Crystal	Symmetry	Method	CBM effective mass [m0]
Na2BaMgSb2	Pmc21	ML-r²SCAN+rVV10	0.33